Machine-learning estimates, not calculations

Q: What does ML-predicted r2SCAN give for migration of the In(C)–V(C) pair in 4H-silicon carbide (P6₃mc) (q = -2)?
A: The migration barrier is 4.42 eV.